Approximate values: calculated results with some random noise added.

In approximate r2SCAN (VASP, relaxed, cutoff ev: 500, datasets: semicore), the segregation energy relative to the bulk associated with Ga_Si in the film at the a-Ti0.50Si0.50/Si interface (sample 3, site 1, neighbors: 4 Ti, 3 Si) is -0.7 eV.
The approximate HSE06 pair binding energy for Fermi energy at the conduction band edge (energy cost of separating the pair) for the Si_C–S_C complex in 4H-SiC is about -0.37 eV.
If approximate r2SCAN is used for Ta-doped Pd at 600 K, the resulting ΔE_seg (deepest site) is -0.23 eV.
Going by approximate r2SCAN+rVV10 with HSE06 band edges, the VBO (ZnSe − ZnIn2Se4) for cubic ZnSe(110) grown on defect chalcopyrite ZnIn2Se4(100) should be -0.04 eV.
The approximate r2SCAN with HSE06 band edges prediction for the electron injection barrier of the YIn/InGaP2(001) metal-semiconductor junction (remark: this method failed its lab check) is 0.8 eV.
Method: approximate r2SCAN+rVV10; property: work of separation without relaxation; structure: 1L-MoTe2 supported on CoSi2(111); value: about 0.22 J m⁻².
